Within ML-r2SCAN+rVV10 shifted to the HSE06 gap, Mg2Cd2GeSe6 [C2/m] is found to have a Δn (long-wavelength limit) of 0.175.

Li2Mg3GeAs4 [C222] was studied in ML-r2SCAN+rVV10 shifted to the HSE06 gap, where its Δn (long-wavelength limit) equals 0.073.

Within ML-r2SCAN shifted to the HSE06 gap, Ho4CuSi8NiO24 [Cm] is found to have a Δn (long-wavelength limit) of 0.043.

Ba2HfSr2As4 [C2/m] was studied in ML-r2SCAN+rVV10 shifted to the HSE06 gap, where its Δn (long-wavelength limit) equals 0.35.

Ba4SbAsO [I4mm] was studied in ML-r2SCAN+rVV10 shifted to the HSE06 gap, where its Δn (long-wavelength limit) equals 0.061.

KTlSe [P21/m] was studied in ML-r2SCAN+rVV10 shifted to the HSE06 gap, where its Δn (long-wavelength limit) equals 0.189.

LaYV2O8 [I-4] was studied in ML-r2SCAN shifted to the HSE06 gap, where its Δn (long-wavelength limit) equals 0.096.

FeTeF6 [R-3] was studied in ML-r2SCAN+U shifted to the HSE06 gap, where its Δn (long-wavelength limit) equals 0.0121.

Within ML-r2SCAN shifted to the HSE06 gap, SrY7In2CuS15 [P-4] is found to have a Δn (long-wavelength limit) of 0.029.

C26H18F8P4O8 [Immm] was studied in ML-r2SCAN+rVV10 shifted to the HSE06 gap, where its Δn (long-wavelength limit) equals 0.269.

RbLuZnSe3 [Cmcm] was studied in ML-r2SCAN+rVV10 shifted to the HSE06 gap, where its Δn (long-wavelength limit) equals 0.125.

SnAl12O19 [P63/mmc] was studied in ML-r2SCAN shifted to the HSE06 gap + SOC, where its Δn (long-wavelength limit) equals 0.0205.

Within ML-r2SCAN shifted to the HSE06 gap, Pd2CuMgSb2F14 [P-1] is found to have a Δn (long-wavelength limit) of 0.147.

RbHg3Cl7 [C2/m] was studied in ML-r2SCAN+rVV10 shifted to the HSE06 gap, where its Δn (long-wavelength limit) equals 0.214.

Within ML-r2SCAN+U shifted to the HSE06 gap, KCa2TaO5 [Immm] is found to have a Δn (long-wavelength limit) of 0.052.

Fr3Ag2F9 [P-3m1] was studied in ML-r2SCAN shifted to the HSE06 gap, where its Δn (long-wavelength limit) equals 0.038.

Within ML-r2SCAN+U shifted to the HSE06 gap, SCo(AsO4)2 [P21/m] is found to have a Δn (long-wavelength limit) of 0.058.

BaAs2S4 [P21/c] was studied in ML-r2SCAN shifted to the HSE06 gap, where its Δn (long-wavelength limit) equals 0.207.

C36H29N3O8 [P1] was studied in ML-r2SCAN+rVV10 shifted to the HSE06 gap, where its Δn (long-wavelength limit) equals 0.34.

CaNi2CrO6 [R3] was studied in ML-r2SCAN+U shifted to the HSE06 gap, where its Δn (long-wavelength limit) equals 0.205.

C13H10Br2N2PtS [P-1] was studied in ML-r2SCAN+rVV10 shifted to the HSE06 gap, where its Δn (long-wavelength limit) equals 0.54.

HNiAsF4 [R-3] was studied in ML-r2SCAN+U shifted to the HSE06 gap, where its Δn (long-wavelength limit) equals 0.038.

Within ML-r2SCAN shifted to the HSE06 gap, ScAlTiO5 [Cmc21] is found to have a Δn (long-wavelength limit) of 0.061.

W7O18(PO4)2 [I-4m2] was studied in ML-r2SCAN+U+rVV10 shifted to the HSE06 gap, where its Δn (long-wavelength limit) equals 0.070.